Properties predicted by machine learning for possibly hypothetical materials (not first-principles results):

We ran ML-HSE06 + spin-orbit coupling on the ZnxCd1−xS (x = 0.9375)/Ge1−xSnx (x = 0.09375) heterojunction, (110) orientation, at the in-plane lattice constant of GaAs (remark: this method failed a lab check) and found that its ΔEc (second layer relative to the first layer) is -0.14 eV.
We ran ML-DFT-r2SCAN on a (101) slab of Bi2CrO6 (space group P4_2/mnm) and found that its vacuum work function is 5.45 eV.
When La-doped Ag at 650 K is calculated with ML-DFT-r2SCAN, the free energy of solute segregation to grain boundaries is -0.92 eV.
When Si0.8Y0.2Ox glass is calculated with ML-DFT-r2SCAN (remark: a learned potential made the glass), the DC dielectric constant is 6.02.
When ZrTeGeOx glass (Zr:Te:Ge = 90:6:4) is calculated with ML-r2SCAN with HSE06's shift (remark: a learned potential made the glass; this method failed a lab check), the predicted Tauc-plot optical bandgap is 4.70 eV.
When a (311) slab of zinc sulfide (ZnS) (space group Fm-3m) (from the bulk band edges) is calculated with ML-DFT-r2SCAN, the ionisation energy is 5.94 eV.
When the cubic CoSi(111)/orthorhombic Ag2BaSnS4(010) interface is calculated with ML-r2SCAN+rVV10 (remark: this method failed a lab check), the work of separation (WoS) is 1.62 J m-2.
When crystalline VW on amorphous HfO2 with 2 O/nm² between them is calculated with ML-DFT-r2SCAN (remark: a learned potential made the glass; this method failed a lab check), the WF_eff is 3.98 eV.
We ran ML-r2SCAN+rVV10 on Ge2SiSe6 (space group I-42d) and found that its me* is 0.72 m_0.
When C7H11NO4 (space group P2_1) is calculated with ML-DFT-r2SCAN, the ion-clamped dielectric constant (r²SCAN) is 2.48.
We ran ML-r2SCAN+rVV10 on BL VGeS3 (remark: this method failed a lab check) and found that its reversible work of separation per unit interface area is 0.291 J m-2.
When a (101) slab of Ti2Si (space group I4/mcm) is calculated with ML-DFT-r2SCAN, the vacuum work function is 3.58 eV.
We ran ML-DFT-r2SCAN on Au2Sb (space group Cmcm) and found that its plasma energy ħω_p is 6.40 eV.
We ran ML-r2SCAN with HSE06 band edges on F_Se in SbMo2Se4 (space group P-1) (in the growth that favours it most) (remark: further charges may be stable) and found that its defect formation enthalpy with the Fermi energy at midgap is 1.24 eV.
When ScB2 on AlN(000-1) is calculated with ML-DFT-r2SCAN, the energy per unit interface area is 1.44 J m-2.
When La3InTe6 (space group Cmc2_1) (at 300 K) is calculated with ML-DFT-r2SCAN, the κL (isotopically pure) is 1.39 W/mK.
We ran ML-r2SCAN+U on Mn3Ag5TeF14 (space group P2_1/c) and found that its shear elastic modulus is 13.8 GPa.
When the L12 CuAu3(110)/fluorite CaF2(111) contact is calculated with ML-r2SCAN+rVV10 with HSE06 band edges (remark: this method failed a lab check), the Ec − EF at the interface is 3.78 eV.
When Sc2ZrZn5 (space group P-3) is calculated with ML-DFT-r2SCAN, the plasma energy ħω_p is 2.69 eV.
We ran ML-DFT-r2SCAN on Si0.76Al0.16Y0.08Ox glass (remark: a learned potential made the glass) and found that its energy of formation is -3.00 eV per atom.
We ran ML-DFT-r2SCAN on Ti6PdBi (space group Pm-3) and found that its resistivity ρ at 300 K is 96 uOhm cm.
When Al2Sr2O5 deposited on 4H-SiC is calculated with ML-r2SCAN with hybrid band edges (remark: a learned potential made the glass; this method failed a lab check), the CBO (insulator minus the semiconductor) is 0.57 eV.
We ran ML-DFT-r2SCAN on the TaPd2–BAs(001) interface and found that its energy per unit interface area is 0.93 J m-2.
We ran ML-r2SCAN+rVV10 on the Tl(0001)/single-layer GaS junction and found that its unrelaxed work of adhesion is 0.32 J m-2.
When ScCuPtGa (space group F-43m) is calculated with ML-DFT-r2SCAN, the shear elastic modulus is 27.4 GPa.
We ran ML-DFT-r2SCAN on CsVWO6 (space group Ima2) and found that its shear elastic modulus is 49 GPa.
We ran ML-r2SCAN with HSE06 band edges on VB on InAs(001) (remark: this method failed a lab check) and found that its Ec − EF at the interface is -0.38 eV.
We ran ML-HSE06 + spin-orbit coupling on the AlSb/AlAs1−xSbx (x = 0.625) heterojunction, (110) orientation, at the in-plane lattice constant of Al0.25Ga0.75Sb (remark: this method failed a lab check) and found that its ΔEc (second layer relative to the first layer) is -0.18 eV.
We ran ML-DFT-r2SCAN on a (100) slab of Li2Ra4Si4O12Te (space group I-42m) and found that its surface energy per unit area is 0.71 J m-2.
When K2PbSeBr6 (space group P2_1/m) is calculated with ML-r2SCAN+rVV10, the hole mass is 1.66 m_0.
We ran ML-GW (G0W0@r2SCAN) on lanthanum diselenide (LaSe2) (space group P2_1/c) and found that its predicted VBM–CBM gap is 0.90 eV.
When Ta3W2B12 (space group Immm) is calculated with ML-DFT-r2SCAN, the shear elastic modulus is 226 GPa.